Estimates for ideal, clean interfaces

surrogate r2SCAN+rVV10 run on fcc Pb(111) deposited on monoclinic ZnSiO3(100) (remark: this method failed a lab check: work of separation) finished: interface separation energy = 0.97 J/m2
surrogate r2SCAN+rVV10 run on trigonal Sc2C(0001) deposited on fcc Ag(110) finished: interface separation energy = 2.6 J/m2
surrogate r2SCAN+rVV10 run on hexagonal Ti2InN(0001) deposited on hexagonal Pd2Si(0001) finished: interface separation energy = 4.23 J/m2
surrogate r2SCAN+rVV10 run on cubic TiW(111) [bcc (111)] deposited on rock-salt NdSb(100) finished: interface separation energy = 2.41 J/m2
surrogate r2SCAN+rVV10 run on cubic ScPd3(111) deposited on cubic DyH2(111) finished: interface separation energy = 2.38 J/m2
surrogate r2SCAN+rVV10 run on CaCu5-type YCo5(0001) deposited on cubic CdSe(110) (remark: this method failed a lab check: work of separation) finished: interface separation energy = 1.71 J/m2
surrogate r2SCAN+rVV10 run on GaSe(0001) (P6_3/mmc) deposited on rhombohedral MgAl2Se4(0001) finished: interface separation energy = 0.26 J/m2
surrogate r2SCAN+rVV10 run on hexagonal Hf5Ge3(10-10) deposited on hexagonal Zn(10-10) finished: interface separation energy = 3.13 J/m2
surrogate r2SCAN+rVV10 run on trigonal HfS2(0001) deposited on cubic ZnS(111)B finished: interface separation energy = 0.32 J/m2
surrogate r2SCAN+rVV10 run on Im-3m Cr(111) on Fm-3m Co(111) finished: interface separation energy = 4.35 J/m2
surrogate r2SCAN+rVV10 run on α-Ti3SiC2(0001) deposited on CsCl-type NdCd(111) finished: interface separation energy = 3.29 J/m2
surrogate r2SCAN+rVV10 run on L12 ThRh3(100) deposited on fcc Co(110) finished: interface separation energy = 4.24 J/m2
surrogate r2SCAN+rVV10 run on Im-3m Li(111) on Pm-3m Pd3Sn(111) finished: interface separation energy = 2.15 J/m2
surrogate r2SCAN+rVV10 run on F-43m ZnTe(110) on F-43m CdSe(110) finished: interface separation energy = 0.95 J/m2
surrogate r2SCAN+rVV10 run on tetragonal ZnGa2Se4(100) deposited on defect chalcopyrite ZnAl2Se4(100) finished: interface separation energy = 1.33 J/m2
surrogate r2SCAN+rVV10 run on tetragonal Sm2O2Te(101) deposited on fluorite CaF2(111) finished: interface separation energy = 0.66 J/m2
surrogate r2SCAN+rVV10 run on hexagonal Ru7B3(10-10) deposited on bcc V(110) finished: interface separation energy = 5.93 J/m2
surrogate r2SCAN+rVV10 run on monoclinic TaS3(10-2) deposited on tetragonal Mn2Au(001) finished: interface separation energy = 2.15 J/m2
surrogate r2SCAN+rVV10 run on tetragonal FePd(101) deposited on TiSi2(010) (Cmcm) finished: interface separation energy = 3.66 J/m2
surrogate r2SCAN+rVV10 run on C49 ZrSi2(021) deposited on TiSi2(010) (Cmcm) finished: interface separation energy = 2.7 J/m2
surrogate r2SCAN+rVV10 run on hexagonal BaAg5(11-21) deposited on hexagonal Nb3Se4(10-10) finished: interface separation energy = 1.23 J/m2
surrogate r2SCAN+rVV10 run on tetragonal NbP(001) deposited on cubic TaC(100) finished: interface separation energy = 3.06 J/m2
surrogate r2SCAN+rVV10 run on trigonal Ti6O(10-10) deposited on CsCl-type SmRh(110) finished: interface separation energy = 3.38 J/m2
surrogate r2SCAN+rVV10 run on fcc Ag(110) deposited on antiperovskite Ti3AlN(100) finished: interface separation energy = 2.4 J/m2
surrogate r2SCAN+rVV10 run on CsCl-type NdZn(111) deposited on fluorite-type PtIn2(111) finished: interface separation energy = 2.27 J/m2
surrogate r2SCAN+rVV10 run on C15 HfMo2(111) deposited on orthorhombic AlGaN2(010) [wurtzite (10-10)] (remark: this method failed a lab check: work of separation) finished: interface separation energy = 3.35 J/m2
surrogate r2SCAN+rVV10 run on hexagonal Ta4AlC3(0001) deposited on rhombohedral Ti5Al2C3(0001) finished: interface separation energy = 5.23 J/m2
surrogate r2SCAN+rVV10 run on V(110)–SiO2(100) (rutile structure) interface (remark: this method failed a lab check: a work of adhesion's change between two substrates) finished: work of interfacial separation per unit area = 1.69 J/m2
surrogate r2SCAN+rVV10 run on hcp Er(0001) deposited on trigonal Tm2O2S(0001) (remark: this method failed a lab check: work of separation) finished: interface separation energy = 2.95 J/m2
surrogate r2SCAN+rVV10 run on rhombohedral B13C2(01-12) deposited on SnSe(100) (Pnma) (remark: this method failed a lab check: work of separation) finished: interface separation energy = 1.67 J/m2
surrogate r2SCAN+rVV10 run on cubic Fe(111) deposited on hexagonal Ru(0001) finished: interface separation energy = 4.37 J/m2
surrogate r2SCAN+rVV10 run on cubic MgAu(110) deposited on cubic MgAl2O4(110) (remark: this method failed a lab check: work of separation) finished: interface separation energy = 1.35 J/m2